A fitted model's guesses for real and hypothetical materials

crystal; functional; remark; result
β-Ga2O3/β-Al0.5In0.5GaO3 (substrate: β-Al0.5Ga1.5O3(−201)); an ML model of a dielectric-dependent hybrid with spin–orbit coupling; this method failed a lab check; conduction band step from β-Ga2O3 to β-Al0.5In0.5GaO3 0.04 eV
β-Al0.25In0.25Ga1.5O3/β-Al1.5Ga0.5O3 (substrate: β-Al1.25Ga0.75O3(001)); an ML model of a dielectric-dependent hybrid with spin–orbit coupling; this method failed a lab check; conduction band step from β-Al0.25In0.25Ga1.5O3 to β-Al1.5Ga0.5O3 1.47 eV
β-Al0.5In0.25Ga1.25O3/β-Al1.25In0.5Ga0.25O3 (substrate: β-Al0.5Ga1.5O3(010)); an ML model of a dielectric-dependent hybrid with spin–orbit coupling; this method failed a lab check; conduction band step from β-Al0.5In0.25Ga1.25O3 to β-Al1.25In0.5Ga0.25O3 0.14 eV
BaZrO3/LaAl0.5In0.5O3 (substrate: LaScO3(001)); an ML model of a dielectric-dependent hybrid with spin–orbit coupling; this method failed a lab check; conduction band step from BaZrO3 to LaAl0.5In0.5O3 1.18 eV
Sr0.5Pb0.5Zr0.75Hf0.25O3/Ca0.5Pb0.5SnO3 on SrSnO3(001); an ML model of a dielectric-dependent hybrid with spin–orbit coupling; this method failed a lab check; conduction band step from Sr0.5Pb0.5Zr0.75Hf0.25O3 to Ca0.5Pb0.5SnO3 -1.14 eV
Ba0.5Sr0.5HfO3/AgNbO3 on PbZrO3(001); an ML model of a dielectric-dependent hybrid with spin–orbit coupling; this method failed a lab check; conduction band step from Ba0.5Sr0.5HfO3 to AgNbO3 -2.65 eV
La0.5Bi0.5Al0.75Sc0.25O3/Ba0.5Pb0.5TiO3 on SrHfO3(001); an ML model of a dielectric-dependent hybrid with spin–orbit coupling; this method failed a lab check; conduction band step from La0.5Bi0.5Al0.75Sc0.25O3 to Ba0.5Pb0.5TiO3 -1.05 eV
β-Ga2O3/β-AlYO3 (substrate: β-In0.25Ga1.75O3(010)); an ML model of a dielectric-dependent hybrid with spin–orbit coupling; this method failed a lab check; conduction band step from β-Ga2O3 to β-AlYO3 2.19 eV
BiAlO3/Na0.5Ag0.5SbO3 (substrate: GdScO3(001)); an ML model of a dielectric-dependent hybrid with spin–orbit coupling; this method failed a lab check; conduction band step from BiAlO3 to Na0.5Ag0.5SbO3 -1.14 eV
β-In0.5Ga1.5O3/β-Al0.25Ga1.75O3 (substrate: β-In0.5Ga1.5O3(010)); an ML model of a dielectric-dependent hybrid with spin–orbit coupling; this method failed a lab check; conduction band step from β-In0.5Ga1.5O3 to β-Al0.25Ga1.75O3 0.52 eV
PbHfO3/NaTa0.25Nb0.75O3 (substrate: KTaO3(001)); an ML model of a dielectric-dependent hybrid with spin–orbit coupling; this method failed a lab check; conduction band step from PbHfO3 to NaTa0.25Nb0.75O3 -0.50 eV
Ca0.5Pb0.5HfO3/SrZr0.75Hf0.25O3 (substrate: KNbO3(001)); an ML model of a dielectric-dependent hybrid with spin–orbit coupling; this method failed a lab check; conduction band step from Ca0.5Pb0.5HfO3 to SrZr0.75Hf0.25O3 0.09 eV
PbTiO3/Ba0.5Ca0.5TiO3 on LaAl0.5Lu0.5O3(001); an ML model of a dielectric-dependent hybrid with spin–orbit coupling; this method failed a lab check; conduction band step from PbTiO3 to Ba0.5Ca0.5TiO3 0.05 eV
KSbO3/K0.5Ag0.5SbO3 (substrate: AgTaO3(001)); an ML model of a dielectric-dependent hybrid with spin–orbit coupling; this method failed a lab check; conduction band step from KSbO3 to K0.5Ag0.5SbO3 0.33 eV
KTa0.75Nb0.25O3/PbTiO3 (substrate: Ca0.5Pb0.5HfO3(001)); an ML model of a dielectric-dependent hybrid with spin–orbit coupling; this method failed a lab check; conduction band step from KTa0.75Nb0.25O3 to PbTiO3 -0.01 eV
Ca0.5Pb0.5HfO3/SrHf0.25Sn0.75O3 on LaInO3(001); an ML model of a dielectric-dependent hybrid with spin–orbit coupling; this method failed a lab check; conduction band step from Ca0.5Pb0.5HfO3 to SrHf0.25Sn0.75O3 -0.89 eV
SrHfO3/KTa0.25Nb0.75O3 (substrate: La0.5Bi0.5In0.5Y0.5O3(001)); an ML model of a dielectric-dependent hybrid with spin–orbit coupling; this method failed a lab check; conduction band step from SrHfO3 to KTa0.25Nb0.75O3 -2.98 eV
BiAl0.75Sc0.25O3/CaSn0.75Ge0.25O3 (substrate: PbTiO3(001)); an ML model of a dielectric-dependent hybrid with spin–orbit coupling; this method failed a lab check; conduction band step from BiAl0.75Sc0.25O3 to CaSn0.75Ge0.25O3 0.23 eV
LaGa0.25Sc0.75O3/BiLuO3 (substrate: LaScO3(001)); an ML model of a dielectric-dependent hybrid with spin–orbit coupling; this method failed a lab check; conduction band step from LaGa0.25Sc0.75O3 to BiLuO3 -1.71 eV
PbHfO3/Ca0.5Pb0.5Sn0.5Ti0.5O3 (substrate: LSAT(001)); an ML model of a dielectric-dependent hybrid with spin–orbit coupling; this method failed a lab check; conduction band step from PbHfO3 to Ca0.5Pb0.5Sn0.5Ti0.5O3 0.65 eV
K0.5Ag0.5Ta0.5Nb0.5O3/BaZr0.5Sn0.5O3 (substrate: LaScO3(001)); an ML model of a dielectric-dependent hybrid with spin–orbit coupling; this method failed a lab check; conduction band step from K0.5Ag0.5Ta0.5Nb0.5O3 to BaZr0.5Sn0.5O3 2.99 eV
SrSnO3/BaHf0.75Sn0.25O3 on Ba0.5Sr0.5Hf0.25Sn0.75O3(001); an ML model of a dielectric-dependent hybrid with spin–orbit coupling; this method failed a lab check; conduction band step from SrSnO3 to BaHf0.75Sn0.25O3 2.27 eV
LaAlO3/KNbO3 (substrate: Ba0.5Ca0.5HfO3(001)); an ML model of a dielectric-dependent hybrid with spin–orbit coupling; this method failed a lab check; conduction band step from LaAlO3 to KNbO3 -2.12 eV
Ba0.5Sr0.5TiO3/LaAlO3 on SrZr0.5Hf0.5O3(001); an ML model of a dielectric-dependent hybrid with spin–orbit coupling; this method failed a lab check; conduction band step from Ba0.5Sr0.5TiO3 to LaAlO3 1.65 eV
BaHf0.5Ge0.5O3/KNbO3 (substrate: LaScO3(001)); an ML model of a dielectric-dependent hybrid with spin–orbit coupling; this method failed a lab check; conduction band step from BaHf0.5Ge0.5O3 to KNbO3 -3.14 eV
β-AlGaO3/β-Al0.75Ga1.25O3 (substrate: β-Al1.25In0.25Ga0.5O3(001)); an ML model of a dielectric-dependent hybrid with spin–orbit coupling; this method failed a lab check; conduction band step from β-AlGaO3 to β-Al0.75Ga1.25O3 -0.29 eV
PbTiO3/NaTa0.25Nb0.75O3 (substrate: SrSnO3(001)); an ML model of a dielectric-dependent hybrid with spin–orbit coupling; this method failed a lab check; conduction band step from PbTiO3 to NaTa0.25Nb0.75O3 -0.11 eV
β-Al0.5In0.25Ga1.25O3/β-In0.5Ga1.5O3 (substrate: β-In0.25Ga1.75O3(010)); an ML model of a dielectric-dependent hybrid with spin–orbit coupling; this method failed a lab check; conduction band step from β-Al0.5In0.25Ga1.25O3 to β-In0.5Ga1.5O3 -0.65 eV
La0.5Bi0.5ScO3/BaTiO3 on SrZr0.5Sn0.5O3(001); an ML model of a dielectric-dependent hybrid with spin–orbit coupling; this method failed a lab check; conduction band step from La0.5Bi0.5ScO3 to BaTiO3 -1.25 eV
PbSnO3/KTa0.5Sb0.5O3 (substrate: KTaO3(001)); an ML model of a dielectric-dependent hybrid with spin–orbit coupling; this method failed a lab check; conduction band step from PbSnO3 to KTa0.5Sb0.5O3 0.91 eV
β-In0.25Ga1.75O3/β-Al0.25In0.25Ga1.5O3 on β-Al0.5In0.5GaO3(010); an ML model of a dielectric-dependent hybrid with spin–orbit coupling; this method failed a lab check; conduction band step from β-In0.25Ga1.75O3 to β-Al0.25In0.25Ga1.5O3 0.20 eV
BaTiO3/LaScO3 (substrate: PrScO3(001)); an ML model of a dielectric-dependent hybrid with spin–orbit coupling; this method failed a lab check; conduction band step from BaTiO3 to LaScO3 2.74 eV